Estimates, from a fitted model

Columns: ML-estimated shear modulus [GPa]; ML-estimated atomic volume [Å³]; ML-estimated fusion temperature [K]
LiEuP 36.4 22 1600
HfMgAl2Si3 62 17.8 1400
TiC0.392Si0.588 121 13.1 2300
Sn0.97Ge0.03 19.5 30 490
CaHgS2O6 16.1 14.9 870
Ni4Sb7.86Sn4.14 40.1 23 970
HoI13S3 5.8 41 510
Ba0.98Sr0.02LiF3 45.2 12.8 1200
CMo 238 10.3 2900
Mn2AlC 93 11.3 1600
Ca0.98Sr0.02CO3 34.0 11.9 1300
CrPSi 121 13.2 1500
Hf4AlNi2N3 112 13.1 2200
LaBRu2N 82 14.3 1900
MnGaCoO4 66 10.5 1800
LiNb0.96N0.04O3 62 10.6 1500